Learned estimates of DFT results for materials that may not exist (not simulated directly):

ML-r2SCAN with HSE06's shift run on Se-In glass (25 at.% In, balance Se) (remark: a learned potential made the glass; this method failed a lab check) finished: estimated optical gap E_opt from Tauc extrapolation = 1.29 eV
ML-r2SCAN with HSE06's shift run on amorphous Hf67Ba17Al16 oxynitride with 73% N (remark: a learned potential made the glass; this method failed a lab check) finished: estimated optical gap E_opt from Tauc extrapolation = 2.96 eV
ML-r2SCAN with HSE06's shift run on amorphous Si57Al26Ga17 oxide (remark: a learned potential made the glass; this method failed a lab check) finished: estimated optical gap E_opt from Tauc extrapolation = 5.40 eV
ML-r2SCAN with HSE06's shift run on aluminum sodium oxynitride glass (Na/(Al+Na) = 0.1, N/(N+O) = 0.5) (remark: a learned potential made the glass; this method failed a lab check) finished: estimated optical gap E_opt from Tauc extrapolation = 4.05 eV